## Ba1 Fe1 Ga1 O5 Sr1 (P-1, triclinic)
ML-r2SCAN+U results
predicted band gap: 3.03 eV

## ScSn2/c-BN(110) Schottky junction
ML-r2SCAN with HSE06 band edges results
remark: this method failed a lab check
n-type barrier height: 2.49 eV